Approximate values from a learned model for real and hypothetical materials:

With ML-r2SCAN+rVV10, we obtain for a stack of two Ta3CrSe8 monolayers (remark: this method failed a lab check) a work of separation of 0.347 J/m².

With ML-r2SCAN+rVV10, we obtain for bilayer HfTeSe (remark: this method failed a lab check) a work of separation of 0.287 J/m².

With ML-r2SCAN+rVV10, we obtain for a stack of two ZrCl2 monolayers (remark: this method failed a lab check) a work of separation of 0.251 J/m².

With ML-r2SCAN+rVV10, we obtain for a stack of two As2Te2S monolayers (remark: this method failed a lab check) a work of separation of 0.326 J/m².

Calculations on a stack of two CaHI monolayers with ML-r2SCAN+rVV10 (remark: this method failed a lab check) yield a work of separation of 0.229 J/m².

With ML-r2SCAN+rVV10, we obtain for a stack of two Sr2CuO2Br2 monolayers (remark: this method failed a lab check) a work of separation of 0.297 J/m².

With ML-r2SCAN+rVV10, we obtain for bilayer SrSb2S4 (remark: this method failed a lab check) a work of separation of 0.332 J/m².

Calculations on a stack of two LuSCl monolayers with ML-r2SCAN+rVV10 (remark: this method failed a lab check) yield a work of separation of 0.221 J/m².

Calculations on a stack of two SnTe monolayers with ML-r2SCAN+rVV10 (remark: this method failed a lab check) yield a work of separation of 0.387 J/m².

Calculations on a stack of two ZrTe2 monolayers with ML-r2SCAN+rVV10 (remark: this method failed a lab check) yield a work of separation of 0.323 J/m².

With ML-r2SCAN+rVV10, we obtain for a stack of two BiS2 monolayers (remark: this method failed a lab check) a work of separation of 0.374 J/m².

Calculations on a stack of two SrSe monolayers with ML-r2SCAN+rVV10 (remark: this method failed a lab check) yield a work of separation of 0.301 J/m².

Calculations on bilayer PdAsTe with ML-r2SCAN+rVV10 (remark: this method failed a lab check) yield a work of separation of 0.534 J/m².

With ML-r2SCAN+rVV10, we obtain for a stack of two BiAsS3 monolayers (remark: this method failed a lab check) a work of separation of 0.277 J/m².

With ML-r2SCAN+rVV10, we obtain for a stack of two WCu2S4 monolayers (remark: this method failed a lab check) a work of separation of 0.277 J/m².

With ML-r2SCAN+rVV10, we obtain for bilayer Mg(OH)2 (remark: this method failed a lab check) a work of separation of 0.553 J/m².

With ML-r2SCAN+rVV10, we obtain for bilayer HfTe2 (remark: this method failed a lab check) a work of separation of 0.310 J/m².

With ML-r2SCAN+rVV10, we obtain for a stack of two PdSeO3 monolayers (remark: this method failed a lab check) a work of separation of 0.408 J/m².

Calculations on a stack of two InSe2 monolayers with ML-r2SCAN+rVV10 (remark: this method failed a lab check) yield a work of separation of 0.302 J/m².

With ML-r2SCAN+rVV10, we obtain for a stack of two Sc2GeI2 monolayers (remark: this method failed a lab check) a work of separation of 0.249 J/m².

With ML-r2SCAN+rVV10, we obtain for a stack of two Nb3TeCl7 monolayers (remark: this method failed a lab check) a work of separation of 0.235 J/m².

Calculations on a stack of two GaO(OH) monolayers with ML-r2SCAN+rVV10 (remark: this method failed a lab check) yield a work of separation of 0.821 J/m².

With ML-r2SCAN+rVV10, we obtain for a stack of two Sb2S2Se monolayers (remark: this method failed a lab check) a work of separation of 0.297 J/m².

Calculations on bilayer MoCu2Se4 with ML-r2SCAN+rVV10 (remark: this method failed a lab check) yield a work of separation of 0.316 J/m².

Calculations on a stack of two V2Te2O7F2 monolayers with ML-r2SCAN+rVV10 (remark: this method failed a lab check) yield a work of separation of 0.795 J/m².

Calculations on a stack of two Cd2NiSe4 monolayers with ML-r2SCAN+rVV10 (remark: this method failed a lab check) yield a work of separation of 0.405 J/m².

With ML-r2SCAN+rVV10, we obtain for bilayer Nb2PtSe6 (remark: this method failed a lab check) a work of separation of 0.354 J/m².

With ML-r2SCAN+rVV10, we obtain for a stack of two NbCoS4 monolayers (remark: this method failed a lab check) a work of separation of 0.347 J/m².

Calculations on a stack of two Ta2O5 monolayers with ML-r2SCAN+rVV10 (remark: this method failed a lab check) yield a work of separation of 0.434 J/m².

Calculations on a stack of two B2S2O9 monolayers with ML-r2SCAN+rVV10 (remark: this method failed a lab check) yield a work of separation of 0.239 J/m².

Calculations on a stack of two Pt2Se3 monolayers with ML-r2SCAN+rVV10 (remark: this method failed a lab check) yield a work of separation of 0.422 J/m².

With ML-r2SCAN+rVV10, we obtain for a stack of two GeS2 monolayers (remark: this method failed a lab check) a work of separation of 0.243 J/m².